According to ML-r2SCAN, Ga4Si3Ni6As (space group P-3m1) has a r2SCAN plasma frequency of 5.10 eV. According to ML-r2SCAN, Pd2Cu5Ag(301) (space group I4/mmm) has a work function of 4.74 eV. At the ML-HSE06 level, a vacant Ti site in TiO2 (space group P6_3mc) (remark: further charges may be stable) shows a (+/0) donor level above the valence band of 1.21 eV. According to ML-r²SCAN+rVV10, melt-quenched amorphous 57.1SiO2–27.9B2O3–15P2O5 (mol%) (remark: a learned potential made the glass) has a tensile modulus of 46.6 GPa. According to ML-r²SCAN+rVV10, Al3Sc (111) on top of HfSi (111) (FeB structure) (remark: this method failed a lab check) has a work of separation (WoS) of 2.52 J/m². At the ML-r2SCAN level, Lu3Ta12NbO36 (space group Pm) shows a formation energy of -3.19 eV per atom. According to ML-r2SCAN, V2Ga5 on AlGaN2(10-10) has an interfacial energy of 1.78 J/m². At the ML-r²SCAN with HSE06's shift level, amorphous Si77La12Ge11 oxide (remark: a learned potential made the glass; this method failed a lab check) shows an estimated Tauc-plot optical bandgap of 6.42 eV. According to ML-r²SCAN+rVV10, a (010) slab of K2CuO(O2) (space group Cc) has an IP of 3.55 eV. According to ML-r2SCAN, P dissolved in Ni at 400 K has a free energy of solute segregation to grain boundaries of -1.09 eV. At the ML-HSE06+D3 level, Li2CdSnTe4 (space group I-4) shows an estimated band-gap energy of 1.87 eV. At the ML-r2SCAN level, Ba2ZrBeSiO7 (space group P1) shows an effective mass (holes) of 4.6 mₑ.